Surrogate-model predictions

| Compound | Theory | Remark | Result |
|---|---|---|---|
| AlGaAs2(100) [zincblende (110)] on Si(110) | surrogate r2SCAN+rVV10 | - | work of separation per unit area 2.64 J/m^2 |
| HfMo2(110) on KMgF3(110) | surrogate r2SCAN+rVV10 | this method failed a lab check: work of separation | work of separation per unit area 1.18 J/m^2 |
| RhTe(10-11) on SrSn(010) | surrogate r2SCAN+rVV10 | - | work of separation per unit area 1.42 J/m^2 |
| PtTe2(0001) on Y4C5(010) | surrogate r2SCAN+rVV10 | - | work of separation per unit area 1.58 J/m^2 |
| Fm-3m NiSi2(111) on P42/mnm SnO2(100) | surrogate r2SCAN+rVV10 | this method failed a lab check: work of separation | work of separation per unit area 1.81 J/m^2 |
| Ti2N(110) on NbAu2(10-10) | surrogate r2SCAN+rVV10 | - | work of separation per unit area 4.23 J/m^2 |
| Zr3O(10-11) on BiOCl(001) | surrogate r2SCAN+rVV10 | this method failed a lab check: work of separation | work of separation per unit area 1.02 J/m^2 |
| Fm-3m NaI(100) on Pnma BiF3(010) | surrogate r2SCAN+rVV10 | - | work of separation per unit area 0.35 J/m^2 |
| I4/mcm TlInTe2(110) on I-42d AgAlSe2(110) | surrogate r2SCAN+rVV10 | - | work of separation per unit area 0.81 J/m^2 |
| V(110) on PdGa(110) | surrogate r2SCAN+rVV10 | - | work of separation per unit area 3.64 J/m^2 |
| Re(0001) on Li2O(111) (antifluorite structure) | surrogate r2SCAN+rVV10 | this method failed a lab check: a work of adhesion's change between two substrates | interface separation energy 0.65 J/m^2 |
| In(110) on ThTe(111) | surrogate r2SCAN+rVV10 | - | work of separation per unit area 1.93 J/m^2 |
| Sr4As2O(001) on PbS(100) | surrogate r2SCAN+rVV10 | - | work of separation per unit area 0.77 J/m^2 |
| Au(111) on NiAs(10-10) | surrogate r2SCAN+rVV10 | - | work of separation per unit area 1.58 J/m^2 |
| hexagonal CdS(0001)B on rhombohedral MoS2(0001) | surrogate r2SCAN+rVV10 | - | work of separation per unit area 0.36 J/m^2 |
| P6/mmm YCu5(10-10) on Cmc21 Si2N2O(110) | surrogate r2SCAN+rVV10 | this method failed a lab check: work of separation | work of separation per unit area 2.68 J/m^2 |
| Zr(0001) on YCrO3(001) | surrogate r2SCAN+rVV10 | this method failed a lab check: work of separation | work of separation per unit area 3.59 J/m^2 |
| TiB2(10-11) on VB2(10-11) | surrogate r2SCAN+rVV10 | - | work of separation per unit area 6.21 J/m^2 |
| P4/mbm Hf3Ge2(100) on P4/mmm CuAu(101) | surrogate r2SCAN+rVV10 | - | work of separation per unit area 3.09 J/m^2 |
| Pa-3 SrN2O6(110) on F-43m CdTe(110) | surrogate r2SCAN+rVV10 | - | work of separation per unit area 0.29 J/m^2 |
| P6422 TaSi2(10-10) on Pm-3m TmIn3(110) | surrogate r2SCAN+rVV10 | - | work of separation per unit area 2.76 J/m^2 |
| MgTi2O5(001) on cubic CdS(110) | surrogate r2SCAN+rVV10 | - | work of separation per unit area 0.59 J/m^2 |
| Fe(110) on ZnCl2(100) | surrogate r2SCAN+rVV10 | this method failed a lab check: work of separation | work of separation per unit area 1.07 J/m^2 |
| IrGe(001) on RuAl(110) | surrogate r2SCAN+rVV10 | - | work of separation per unit area 3.34 J/m^2 |
| I4/mcm Hf2Si(211) on Pmmn Cu3Ge(001) | surrogate r2SCAN+rVV10 | - | work of separation per unit area 3.26 J/m^2 |
| I41/amd Mo2N(101) on Fm-3m NbN(100) | surrogate r2SCAN+rVV10 | - | work of separation per unit area 3.67 J/m^2 |
| Ru2Si(100) on ZrW2(110) | surrogate r2SCAN+rVV10 | - | work of separation per unit area 6.27 J/m^2 |
| YCu5(10-10) on LaSF(101) | surrogate r2SCAN+rVV10 | this method failed a lab check: work of separation | work of separation per unit area 1.43 J/m^2 |
| Rh(111) on Co2MnSi(111) | surrogate r2SCAN+rVV10 | - | work of separation per unit area 4.76 J/m^2 |
| La2O2S(0001) on Li3N(10-10) | surrogate r2SCAN+rVV10 | - | work of separation per unit area 0.98 J/m^2 |
| Cr3C2(001) on AgAuF4(110) | surrogate r2SCAN+rVV10 | this method failed a lab check: work of separation | work of separation per unit area 3.11 J/m^2 |
| Na(110) on Nb3Si(100) | surrogate r2SCAN+rVV10 | - | work of separation per unit area 1.19 J/m^2 |